# A fitted model's guesses for possibly hypothetical materials (not simulated directly)

ML-r2SCAN+rVV10 predicts that orthorhombic Sr2Ge (001)/orthorhombic CuSbS2 (001) (remark: this method failed a lab check) has a separation work of 1.48 J m⁻². ML-r2SCAN+rVV10 gives tetragonal In (101)/orthorhombic Bi2TeO6 (010) (remark: this method failed a lab check) a separation work of 1.44 J m⁻². ML-r2SCAN+rVV10 gives 1L HfSe2 supported on CoSi2 (110) an ideal work of separation (unrelaxed) of 0.56 J m⁻². ML-r2SCAN with HSE06's shift gives amorphous Si0.79Ca0.21O1.03N0.51 (remark: a learned potential made the glass; this method failed a lab check) a predicted band gap energy by the Tauc method of 5.45 eV. ML-r2SCAN+rVV10 gives CsKCuAs (P21/m, No. 11) a hole eff. mass of 2.09 mₑ. ML-DFT (r2SCAN) gives the CdGaBO4 (1 1 0) surface (I-4, No. 82) an ionization energy of 7.04 eV. ML-r2SCAN with HSE06 band edges predicts that Ir on Mg's site in MgGa2O4 (P4122) (in the growth that favours it most) (remark: further charges may be stable) has a formation energy ΔEf with the Fermi level at the center of the bandgap of 0.80 eV. ML-DFT (r2SCAN) gives MgCu2Al (Cmcm, No. 63) an unscreened plasma frequency of 6.97 eV. ML-DFT (r2SCAN) predicts that Ta2BiSbO4F4 (Pc, No. 7) (remark: without LO-TO splitting) has a highest Γ-point phonon frequency of 811 cm-1. ML-r2SCAN+rVV10 predicts that Cs2GeCl2F4 (I4/mmm, No. 139) has a predicted energy band gap of 5.23 eV. ML-hybrid DFT (HSE06) predicts that Cs2Na2CeS4 (C2/m) has an optical dielectric constant of 4.19. ML-DFT (r2SCAN) predicts that BiPdSe (Imm2, No. 44) has a ρ(300 K) of 55 micro-ohm cm. ML-r2SCAN+rVV10 with HSE06 band edges predicts that the cubic HfRu (100)/orthorhombic In4Se3 (010) contact (remark: this method failed a lab check) has an n-SBH of 0.11 eV. ML-PBEsol+U gives NiTeO4 (R3m) a static dielectric constant κ of 9.6. ML-r2SCAN+rVV10 gives amorphous HfO2-GeO2-Al2O3 (molar ratio 47.1:46:7) (remark: a learned potential made the glass) a density of 6.42 g/cm³. ML-DFT (r2SCAN) gives amorphous SiO2 with a Pt3Fe metal gate (remark: a learned potential made the glass; this method failed a lab check) an effective metal work function of 4.99 eV. ML-DFT (r2SCAN) gives KGe3P3 (Pmc21) (at 300 K) a phonon thermal conductivity of the isotopically pure crystal of 3.4 W/m·K. ML-r2SCAN+rVV10 gives orthorhombic NbB (010)/orthorhombic Cu2MgSiSe4 (110) (remark: this method failed a lab check) a separation work of 2.29 J m⁻². ML-hybrid DFT (HSE06) predicts that Mn3PO8 (Immm, No. 71) has a predicted energy band gap of 1.19 eV. ML-r2SCAN+rVV10 predicts that 1L PdSe2 supported on Rh (111) has an ideal work of separation (unrelaxed) of 2.66 J m⁻². ML-r2SCAN+rVV10 with HSE06 band edges gives the cubic SrF2 (110)/tetragonal FeGa3 (101) interface, fit 2 an Ev(SrF2) - Ev(FeGa3) of -5.59 eV. ML-r2SCAN with HSE06 band edges predicts that PdSn deposited on GaN (10-10) (remark: this method failed a lab check) has an n-SBH of 1.27 eV. ML-r2SCAN+rVV10 gives Pr2NiSb2 (I-42d) (remark: 4f levels left out) a predicted energy band gap of 0.00 eV. ML-r2SCAN+rVV10 gives the FrBi2 (3 1 1) surface (Fd-3m, No. 227) a work function φ of 3.02 eV.